Rough figures, taken from calculations and perturbed at random.

Result for C substituting for Ge or Si at the Si0.75Ge0.25/Si(001) heterointerface (1.69 x 10^14 cm^-2) (remark: the alloy is an ordered stand-in), approximate HSE level, partition energy in Si0.75Ge0.25 relative to Si: about 0.10 eV.
This section concerns the Al-for-Ga or Al-for-In substitution at the heterointerface of In0.5Ga0.5As on (001)-oriented InP (1.43 x 10^14 cm^-2), whose ΔE for solute transfer (bulk InP → bulk In0.5Ga0.5As) in approximate r²SCAN is 0.19 eV.
Going by approximate r²SCAN, the ΔE for solute transfer (bulk GaN → bulk AlN) for S incorporated on the N sublattice at the AlN-on-GaN(0001) interface (2.85 x 10^14 cm^-2) should be about 0.84 eV.
Question: For the Mn-for-Ga or Mn-for-In substitution at the heterointerface of In0.5Ga0.5As on (001)-oriented InP (1.43 x 10^14 cm^-2), what is the ΔE for solute transfer (bulk InP → bulk In0.5Ga0.5As) in approximate r²SCAN? Answer: about -0.20 eV.
For the ΔE for solute transfer (bulk GaN → bulk AlN) for the Be-for-Al or Be-for-Ga substitution at the heterointerface of AlN on (0001)-oriented GaN (2.85 x 10^14 cm^-2), the approximate r²SCAN value is about 0.37 eV.
Within approximate HSE, the ΔE for solute transfer (bulk GaAs → bulk In0.5Ga0.5P) for the Se-for-As or Se-for-P substitution at the heterointerface of In0.5Ga0.5P on (001)-oriented GaAs (1.56 x 10^14 cm^-2) comes to about -0.04 eV.
Q: What is the approximate HSE ΔE for solute transfer (bulk InP → bulk In0.5Ga0.5As) for the Sn-for-Ga or Sn-for-In substitution at the heterointerface of In0.5Ga0.5As on (001)-oriented InP (1.43 x 10^14 cm^-2)? A: about -0.2 eV.
Note on Cd_Al, Cd_Ga or Cd_In at the In0.5Al0.5As/In0.5Ga0.5As(001) interface (1.44 x 10^14 cm^-2): ΔE for solute transfer (bulk In0.5Ga0.5As → bulk In0.5Al0.5As) with approximate HSE is about 0.1 eV.
In approximate HSE, the ΔE for solute transfer (bulk In0.5Ga0.5P → bulk In0.5Al0.5P) associated with Bi incorporated on the P sublattice at the In0.5Al0.5P-on-In0.5Ga0.5P(001) interface (1.55 x 10^14 cm^-2) is about 0.15 eV.
The table lists the approximate r²SCAN ΔE for solute transfer (bulk GaN → bulk In0.25Ga0.75N) for In0.25Ga0.75N on GaN(0001) with Cl incorporated interstitially at the interface (2.85 x 10^14 cm^-2) as -0.72 eV.
If you need the ΔE for solute transfer (bulk GaAs → bulk AlAs) for N incorporated on the As sublattice at the AlAs-on-GaAs(001) interface (1.56 x 10^14 cm^-2), approximate r²SCAN gives about -1.25 eV.
System: the Si-for-Ga or Si-for-In substitution at the heterointerface of In0.5Ga0.5P on (001)-oriented GaAs (1.56 x 10^14 cm^-2); functional: approximate r²SCAN; ΔE for solute transfer (bulk GaAs → bulk In0.5Ga0.5P): about -0.13 eV.
The approximate r²SCAN number for the ΔE for solute transfer (bulk GaAs → bulk AlAs) of Mn in place of Al or Ga at the interface of AlAs on GaAs(001) (1.56×10¹⁴ per cm²) is about 0.2 eV.
